{"compound": "Fm-3m MgS(100) on P-6m2 GaSe(0001)", "method": "ML-r2SCAN+rVV10 with HSE06 band edges", "Ev(film) - Ev(substrate) [eV]": -0.41}
{"compound": "film of Pb(111) on ZnTiO3(0001)", "method": "ML-r2SCAN+rVV10 with HSE06 band edges", "electron Schottky barrier [eV]": 1.83}
{"compound": "Cu2RhTi3", "space_group": "P63/mmc", "method": "ML-DFT-r2SCAN", "G-modulus [GPa]": 47.1}
{"compound": "hexagonal titanium", "space_group": "#194", "system": "dilute Cu impurity", "method": "ML-DFT-r2SCAN", "impurity solution energy relative to its pure element [eV]": 0.38}
{"compound": "monoclinic KAu3GeS4", "space_group": "#15", "system": "neutral K-site vacancy, K-rich regime", "method": "ML-DFT-r2SCAN", "ΔEf [eV]": 3.89}
{"compound": "monoclinic BaSrFe4O8", "space_group": "#4", "method": "ML-DFT-HSE06", "electronic contribution to the dielectric constant": 3.73}
{"compound": "trigonal Mn3V2Co3O7F5", "space_group": "#149", "method": "ML-r2SCAN+U", "G-modulus [GPa]": 49}
{"compound": "monoclinic Sm2EuTl2FeSi6O21", "space_group": "#5", "method": "ML-DFT-r2SCAN", "hole eff. mass [mₑ]": 10.5}
{"compound": "LaAl0.5In0.5O3/Sr0.5Ca0.5HfO3 on AgSbO3(001)", "method": "an ML model of a dielectric-dependent hybrid + SOC", "remark": "this method failed a lab check", "Ev(first layer) - Ev(second layer) [eV]": 0.36}
{"compound": "Ag6OsCl12", "space_group": "R-3", "method": "ML-r2SCAN+rVV10", "G-modulus [GPa]": 8.8}
{"compound": "monoclinic IrV4S8", "space_group": "#12", "method": "ML-DFT-HSE06", "estimated energy band gap [eV]": 0.28}
{"compound": "non-crystalline Zr27Al5.2Sc2.4O65.4", "method": "ML-r2SCAN+rVV10", "remark": "a learned potential made the glass", "ΔE_form [eV/atom]": -3.61}